Surrogate-model predictions

According to surrogate r²SCAN+rVV10, P-6m2 NbN(10-10) on Fm-3m Pd(100) has a work of separation of 2.62 J/m².
At the surrogate r²SCAN+rVV10 level, Fm-3m LaSb(100) on P-6m2 ZrTe(11-20) shows a work of separation of 0.98 J/m².